Throughout this document, values are a machine-learned model's estimates of what the named functional would produce, not calculations or measurements. Some random noise has been added.

As for one Au atom in an interstitial position directly beside Sb at a site normally held by O in rutile GeO2, the binding energy (separated minus paired, all defects neutral) with ML-HSE06 comes out at 1.3 eV.
ML-HSE06 pair dissociation energy (energy needed to split the neutral pair into isolated neutral defects) for the 1NN complex of interstitial Cu with a single Fe interstitial in quartz-type GeO2: 0.5 eV.
The ML-HSE06 data give the pair binding energy for θ-Al2O3 containing an extra Li atom between lattice sites and Ga on the Al sublattice as nearest neighbours (remark: all defects neutral) as about 1.2 eV.
Based on ML-HSE06, the neutral complex binding energy for Co substituting for Hf as a nearest neighbour of interstitial vanadium in monoclinic HfO2 is estimated at about 6.47 eV.
The ML-HSE06 value of the defect binding energy (pair and separate parts all uncharged, positive means bound) for a single Sr atom replacing Al paired with an interstitial Cl atom at nearest-neighbour distance in α-Al2O3 is about 1.45 eV.
For a single Hf interstitial paired with an extra Hf atom between lattice sites at nearest-neighbour distance in zinc-blende ZnTe, we find the ML-HSE06 binding energy (separated minus paired, all defects neutral) to be 0.53 eV.
The ML-HSE06 data give the neutral-state binding energy for zinc-blende ZnS in which the S vacancy has captured a single H interstitial as about 3.7 eV.
What does ML-HSE06 give for the neutral-state binding energy of the F-on-O substitution as a nearest neighbour of the Mo_i defect in SnO? -0.4 eV.
Checked the ML-HSE06 pair binding energy (neutral charge states, negative if unbound) for the first-neighbour pair formed by the S_O substitutional defect and an interstitial Cu atom in SnO2 (P42/mnm) and got 0.1 eV.
In ML-HSE06, the neutral-pair binding energy associated with substitutional Cu on the In site as a nearest neighbour of a vacancy left by a missing In atom in InGaAs2 is about 0.2 eV.
Our ML-HSE06 estimate of the defect-defect binding energy for Ag substituting for C paired with interstitial Ti at nearest-neighbour distance in diamond (remark: all defects neutral) is 4.07 eV.
With the ML-HSE06 functional, the neutral-pair binding energy for an extra vanadium atom between lattice sites and substitutional H on the O site side by side in ZrSiO4 (I41/amd) works out to about 2.00 eV.
With ML-HSE06, the defect-defect binding energy for a defect pair in ZnSe (F-43m) with substitutional Ti on the Zn site next to a vacancy on the Se sublattice (remark: all defects neutral) is 1.3 eV.
The defect-defect binding energy that ML-HSE06 assigns to the first-neighbour pair formed by Ta at an interstitial site and interstitial Cr in bulk 2H-WSe2 (remark: all defects neutral) is 1.5 eV.
The binding energy (separated minus paired, all defects neutral) obtained with ML-HSE06 for the Ta_Ce substitutional defect as a nearest neighbour of one Zr atom in place of a host Ce atom in fluorite CeO2 is 0.9 eV.
